Crystal & Space group & Theory & Electron mass m* in the basal (ab) plane [m_0] \\
\hline
rhombohedral RbKLiAlF$_6$ & No. 166 & ML-DFT (r2SCAN) & 0.6 \\
Cs4PbBr6 & R-3c & ML-r2SCAN+rVV10 & 2.2 \\
ZnSnMoO6 & P42nm & ML-r2SCAN+U & 1.3 \\
trigonal SnPdF$_4$ & No. 150 & ML-DFT (r2SCAN) & 7 \\
hexagonal Sc(SH)$_3$ & No. 176 & ML-DFT (r2SCAN) & 2.2 \\
hexagonal Sr$_5$Re$_3$O$_{15}$Br & No. 185 & ML-DFT (r2SCAN) & 27 \\
tetragonal La$_2$NSeF & No. 119 & ML-DFT (r2SCAN) & 0.6 \\
tetragonal RbNa$_2$Mg$_2$F$_7$ & No. 139 & ML-DFT (r2SCAN) & 0.5 \\
hexagonal Sr$_3$AsBO$_3$ & No. 194 & ML-DFT (r2SCAN) & 0.4 \\
hexagonal Sr$_3$ZnTa$_2$O$_9$ & No. 188 & ML-DFT (r2SCAN) & 1.3 \\
rhombohedral BaAgB$_9$O$_{15}$ & No. 161 & ML-DFT (r2SCAN) & 0.8 \\
trigonal CsAgGa$_2$F$_8$ & No. 147 & ML-r2SCAN+rVV10 & 0.6 \\
rhombohedral BiAsTeS$_2$ & No. 160 & ML-r2SCAN+rVV10 & 0.14 \\
tetragonal Cs$_2$AgAuI$_6$ & No. 139 & ML-r2SCAN+rVV10 & 0.21 \\
BaAl2GeH4 & P3m1 & ML-DFT (r2SCAN) & 0.3 \\
rhombohedral CuSCO & No. 160 & ML-DFT (r2SCAN) & 2.0 \\
AcPrMoO6 & P312 & ML-DFT (r2SCAN) & 2.6 \\
tetragonal GeO & No. 83 & ML-r2SCAN+rVV10 & 0.7 \\
Bi4Si2O7Se3 & I41/amd & ML-DFT (r2SCAN) & 0.3 \\
CsAsS3 & P3 & ML-r2SCAN+rVV10 & 1.2 \\
rhombohedral ordered Zr$_{0.125}$Ti$_{0.875}$V$_2$O$_7$ & No. 148 & ML-DFT (r2SCAN) & 2.0 \\
tetragonal BaHBr & No. 129 & ML-r2SCAN+rVV10 & 0.4 \\
hexagonal Na$_3$ScGe$_2$O$_7$ & No. 194 & ML-DFT (r2SCAN) & 0.5 \\
tetragonal Rb$_2$MnCl$_4$F$_2$ & No. 139 & ML-r2SCAN+U+rVV10 & 3 \\
LiGeYCl6 & P-31c & ML-r2SCAN+rVV10 & 1.7 \\
tetragonal Rb$_3$Ag$_2$ScMo$_4$O$_{16}$ & No. 122 & ML-DFT (r2SCAN) & 3 \\
trigonal PrCrMoO$_6$ & No. 163 & ML-r2SCAN+U & 2.0 \\
tetragonal K$_3$MoH$_8$ & No. 121 & ML-DFT (r2SCAN) & 4 \\
tetragonal CsInN$_2$F$_2$ & No. 123 & ML-r2SCAN+rVV10 & 0.6 \\
rhombohedral K$_3$AsF$_6$ & No. 146 & ML-DFT (r2SCAN) & 2.5 \\
Cs2ReF6 & P-3m1 & ML-DFT (r2SCAN) & 36 \\
tetragonal Rb$_4$Ru$_2$OF$_{10}$ & No. 139 & ML-r2SCAN+rVV10 & 33 \\